InxGa1−xN (x = 0.1875)/AlxGa1−xN (x = 0.5625) heterojunction (substrate: In0.1875Ga0.8125N(0001)) by ML-HSE06 + SOC (remark: this method failed a lab check) → hole barrier from the first layer into the second 0.33 eV
In0.5Ga0.5As0.9375Sb0.0625/Si1−xGex (x = 0.84375) heterojunction (substrate: GaAs(110)) by ML-HSE06 + SOC (remark: this method failed a lab check) → hole barrier from the first layer into the second -0.12 eV
InP/ZnxCd1−xTe (x = 0.9375) heterojunction (substrate: GaSb(001)) by ML-HSE06 + SOC (remark: this method failed a lab check) → hole barrier from the first layer into the second -0.19 eV
In0.125Al0.875As0.5625P0.4375/AlAs1−xSbx (x = 0.125) heterojunction (substrate: Al0.25Ga0.75As(001)) by ML-HSE06 + SOC (remark: this method failed a lab check) → hole barrier from the first layer into the second -0.40 eV
Zn0.1875Cd0.8125Se/Al0.1875Ga0.8125Sb on Al0.1875Ga0.8125Sb(001) by ML-HSE06 + SOC (remark: this method failed a lab check) → hole barrier from the first layer into the second -1.33 eV
In0.375Ga0.625As0.375P0.625/AlAs heterojunction (substrate: GaAs(110)) by ML-HSE06 + SOC (remark: this method failed a lab check) → hole barrier from the first layer into the second 0.34 eV
InAs1−xSbx (x = 0.125)/AlAs1−xSbx (x = 0.6875) heterojunction (substrate: MgS0.25Te0.75(001)) by ML-HSE06 + SOC (remark: this method failed a lab check) → hole barrier from the first layer into the second 0.02 eV
Ge1−xSnx (x = 0.0625)/CdxMg1−xS (x = 0.625) heterojunction (substrate: Si0.96875Ge0.03125(001)) by ML-HSE06 + SOC (remark: this method failed a lab check) → hole barrier from the first layer into the second 2.37 eV
In0.3125Ga0.6875As0.875P0.125/InxAl1−xP (x = 0.625) heterojunction (substrate: GaAs(001)) by ML-HSE06 + SOC (remark: this method failed a lab check) → hole barrier from the first layer into the second 0.68 eV
GaAs1−xPx (x = 0.1875)/AlxGa1−xAs (x = 0.125) heterojunction (substrate: GaAs(110)) by ML-HSE06 + SOC (remark: this method failed a lab check) → hole barrier from the first layer into the second 0.01 eV
AlxGa1−xAs (x = 0.125)/Ge heterojunction (substrate: GaAs(001)) by ML-HSE06 + SOC (remark: this method failed a lab check) → hole barrier from the first layer into the second -0.65 eV
Al0.6875Ga0.3125P0.625Sb0.375/AlxGa1−xP (x = 0.25) heterojunction (substrate: AlAs0.5P0.5(110)) by ML-HSE06 + SOC (remark: this method failed a lab check) → hole barrier from the first layer into the second 0.71 eV
InxGa1−xAs (x = 0.6875)/In0.6875Al0.3125As0.875Sb0.125 heterojunction (substrate: InP(001)) by ML-HSE06 + SOC (remark: this method failed a lab check) → hole barrier from the first layer into the second -0.05 eV
InxAl1−xP (x = 0.5625)/GaAs heterojunction (substrate: InP(110)) by ML-HSE06 + SOC (remark: this method failed a lab check) → hole barrier from the first layer into the second -0.69 eV
Zn0.1875Mg0.8125Se0.9375Te0.0625/HgxCd1−xS (x = 0.25) heterojunction (substrate: In0.1875Ga0.8125As(110)) by ML-HSE06 + SOC (remark: this method failed a lab check) → hole barrier from the first layer into the second -0.02 eV
CdS0.1875Se0.8125/In0.1875Ga0.8125Sb on InP(001) by ML-HSE06 + SOC (remark: this method failed a lab check) → hole barrier from the first layer into the second -1.70 eV
AlxGa1−xP (x = 0.5)/GaSb1−xPx (x = 0.75) heterojunction (substrate: In0.1875Al0.8125P(001)) by ML-HSE06 + SOC (remark: this method failed a lab check) → hole barrier from the first layer into the second -0.80 eV
Si1−xGex (x = 0.59375)/Si0.78125Ge0.09375Sn0.125 heterojunction (substrate: Si(001)) by ML-HSE06 + SOC (remark: this method failed a lab check) → hole barrier from the first layer into the second 0.04 eV
ZnxCd1−xSe (x = 0.6875)/In0.8125Ga0.1875As0.625P0.375 heterojunction (substrate: GaSb(001)) by ML-HSE06 + SOC (remark: this method failed a lab check) → hole barrier from the first layer into the second -0.57 eV
In0.625Ga0.375As0.5625P0.4375/In0.125Al0.6875Ga0.1875P heterojunction (substrate: GaAs(110)) by ML-HSE06 + SOC (remark: this method failed a lab check) → hole barrier from the first layer into the second 0.76 eV
GaP0.6875Sb0.3125/Si0.1875Ge0.8125 on Si0.75Ge0.25(110) by ML-HSE06 + SOC (remark: this method failed a lab check) → hole barrier from the first layer into the second -0.19 eV
ZnTe/In0.5625Al0.125Ga0.3125As heterojunction (substrate: Si0.5Ge0.5(001)) by ML-HSE06 + SOC (remark: this method failed a lab check) → hole barrier from the first layer into the second 0.23 eV
MgTe/Hg0.375Cd0.625S0.25Te0.75 on CdTe(001) by ML-HSE06 + SOC (remark: this method failed a lab check) → hole barrier from the first layer into the second -0.72 eV
In0.25Ga0.75As0.1875Sb0.8125/ZnxMg1−xS (x = 0.5625) heterojunction (substrate: GaSb(001)) by ML-HSE06 + SOC (remark: this method failed a lab check) → hole barrier from the first layer into the second 1.89 eV